Estimates for ideal, clean interfaces

| Compound | Theory | Ideal work of separation (W_sep) [J m⁻²] |
|---|---|---|
| Cmcm InBr(010) covered by P-421m AgYTe2(100) | estimated r²SCAN+rVV10 | 0.26 |
| Ama2 Sr2GeSe4(100) covered by Fd-3m Lu2Sn2O7(110) | estimated r²SCAN+rVV10 | 1.05 |